These calculated values have been blurred a little, so none is exact

m-HfO2, complex of substitutional Ca on the Hf sublattice and F in place of one O atom / approximate HSE06 (remark: the host may rearrange around Ca_Hf(0)) / binding energy of the neutral pair 5.04 eV
In0.5Ga0.5As, with In and Ga in alternate (001) planes (the real alloy is mostly random), silicon replacing an indium atom paired with zinc at a gallium site / approximate HSE06 / binding energy (positive if they attract) (between neutral defects) 1.21 eV
wurtzite GaN, Ca occupying one Ga site with substitutional S on the N site as its nearest neighbour / approximate HSE06 / complex binding energy for total charge +1 0.21 eV
zinc-blende InP (space group F-43m), nearest-neighbour configuration of Se substituting for P and the O-on-P substitution / approximate HSE06 / binding energy evaluated at mid-gap -0.13 eV
monoclinic ZrO2, complex of substitutional Ca on the Zr sublattice and substitutional N on the O sublattice / approximate HSE06 / complex binding energy for total charge +2 2.28 eV
corundum (Al2O3), Ti on Al's site next to Y on Al's site / approximate HSE06 / neutral binding energy -0.08 eV
rhombohedral LaAlO3 (space group R-3c), Mg_Al substitution next to N on the O site / approximate HSE06 / charge-conserving binding energy for Mg_Al(-1) + N_O(0) → Mg_Al–N_O(-1) -0.04 eV
monoclinic Ga2O3, Be_Ga-Si_Ga pair / approximate HSE06 / binding energy (positive if they attract) (Fermi level at the conduction band's bottom) 0.17 eV
InGaZnO4 (space group P2/m), Si occupying one Ga site as a nearest neighbour of the Zn_Ga substitutional defect, an ordered alloy / approximate HSE06 / complex binding energy, Si_Ga(+1) + Zn_Ga(-1) → Si_Ga–Zn_Ga(0) 0.53 eV
zinc-blende GaAs (space group F-43m), S substituting for As paired with Te substituting for As at nearest-neighbour distance / approximate HSE06 (remark: the host may rearrange around S_As–Te_As(0)) / binding energy of the pair in charge state 0 -0.21 eV
4H-SiC, complex of a Cl_C substitution and a Sc_Si substitution / approximate HSE06 / association energy for Cl_C(+1) + Sc_Si(-1) → Cl_C–Sc_Si(0) 1.2 eV
fluorite CaF2, interstitial H next to interstitial H / approximate HSE06 / binding energy (positive if they attract) (H_i(+1) + H_i(+1) → H_i–H_i(+2)) -0.58 eV
hafnon (HfSiO4), nearest-neighbour configuration of an extra H atom between lattice sites and a single P atom replacing Si / approximate HSE06 (remark: some electrons of P_Si–H_i(-4) may be the host's own; some electrons of P_Si(-3) may be the host's own) / binding energy (positive if they attract) (P_Si(-3) + H_i(-1) → P_Si–H_i(-4)) 0.08 eV
w-AlN, one H atom in an interstitial position with substitutional Sc on the Al site as its nearest neighbour / approximate HSE06 / binding energy (positive if they attract) (Sc_Al(0) + H_i(+1) → Sc_Al–H_i(+1)) 0.59 eV
α-quartz SiO2, C_Si-Mg_Si pair / approximate HSE06 (remark: C_Si–Mg_Si can rearrange into a lower defect; the host may rearrange around Mg_Si(0)) / binding energy for all-neutral constituents 1.58 eV
rutile GeO2 (space group P42/mnm), Sb_Ge-Si_Ge pair / approximate HSE06 / binding energy (positive if they attract) (between neutral defects) 0.02 eV
wurtzite ZnO (space group P63mc), Cl on O's site next to Cl on O's site / approximate HSE06 / pair binding energy at total charge +2 -0.58 eV
Hf0.5Zr0.5O2 in hafnia's polar orthorhombic form, with Hf and Zr in alternate (001) planes, La substituting for Zr adjacent to Mg substituting for Hf / approximate HSE06 (remark: the host may rearrange around La_Zr–Mg_Hf(+2); the host may rearrange around La_Zr(+1); the host may rearrange around Mg_Hf(+1); a lower state of Mg_Hf(+1) may be missing) / energy lowering upon pairing, La_Zr(+1) + Mg_Hf(+1) → La_Zr–Mg_Hf(+2) 0.89 eV
diamond cubic Si, Sn on Si's site next to interstitial F / approximate HSE06 / complex binding energy, Sn_Si(0) + F_i(+1) → Sn_Si–F_i(+1) -0.29 eV